| formula | space group | case | method | remark | result |
|---|---|---|---|---|---|
| AgGeTeO6 | C2/c | - | ML-r²SCAN | - | electron density-of-states effective mass 3.6 m0 |
| Mg2Y2O5 | P21/m | - | ML-r²SCAN | - | phonon free energy F_ph(100 K) 63.5 meV atom⁻¹ |
| InSe2 | P1 | temp. 300 K | ML-r²SCAN+rVV10 | - | lattice heat conductivity 1.97 W m-1 K-1 |
| Sc3TiC4 | Immm | - | ML-r²SCAN | - | Im(ε) at 633 nm 12.1 |
| SnTiLa | P4/nmm | - | ML-r²SCAN | - | elastic stiffness constant C12 51 GPa |
| Bi2Ir2TaY | Pmn21 | - | ML-r²SCAN with spin–orbit coupling | - | coefficient α of the linear-in-k spin splitting in the conduction band 0.7113 eV Å |
| Mg4Cd2Te3S3 | Cc | - | ML-r²SCAN+rVV10 | - | net magnetization 0.000 Bohr magnetons per atom |
| AlPt3Y3 | Cmcm | - | ML-r²SCAN | - | R_min at the reflectivity dip 32.8 % |
| C5H4ClN3O2 | Pnma | - | ML-r²SCAN+rVV10 shifted to the HSE06 gap | - | index of refraction n for 589 nm light 1.92 |
| Zr3HfMg3 | P63/m | - | ML-r²SCAN | - | lowest Drude plasma frequency 1.75 eV |
| AlInAs2(100) [zincblende (110)]/Ca4Sb2O(001) interface | - | - | ML-r²SCAN+rVV10 | - | interface dipole potential step ΔV 1.08 eV |
| FrYB4H16 | I41/a | - | ML-r²SCAN with spin–orbit coupling | - | coefficient α of the linear-in-k spin splitting in the conduction band 0.0000 eV Å |
| Mo8Sn3Cu6V2 | Immm | - | ML-r²SCAN | - | universal anisotropy 0.46 |
| Mg9Mn27Zn4O40 | P1 | - | ML-r²SCAN+U | - | phonon free energy F_ph(600 K) -62 meV atom⁻¹ |
| Ag5La (10-11) | P6/mmm | - | ML-r²SCAN | - | direction-averaged surface stress (tensile positive) 0.78 N/m |
| TiTa7SiC4 | Pm-3m | - | ML-r²SCAN | - | net magnetization 0.000 Bohr magnetons per atom |
| BS2 | P21/c | F substituting for S (F_S) | ML-HSE | further charges may be stable | donor level (1+/0) below E_c 2.52 eV |
| In4Ta3Ge3Se3O15 | P21/c | - | ML-r²SCAN with spin–orbit coupling | - | spin splitting of the valence band 0.00 meV |
| Mg8MoSc3 | C2/m | - | ML-r²SCAN | - | elastic stiffness constant C11 93 GPa |
| Ag4CuZr5 | P4/mmm | - | ML-r²SCAN | - | 700–1350 nm absorption cross section per volume of a sphere in water in the small-particle limit 5.72 μm²/μm³ |
| TiCa8 | I4/mmm | - | ML-r²SCAN | - | electronic DOS g(E_F) 0.94 per eV per atom |
| PtPd3Ag2Ga12 | P3m1 | - | ML-r²SCAN | - | ν 0.401 |
| InSr3N | Pm-3m | - | ML-r²SCAN+rVV10 | - | spectral reflectance R(λ) at 550 nm 25.6 % |
| Zn5TeSe4 | I-4 | - | ML-r²SCAN | - | total IR intensity 1629 km/mol |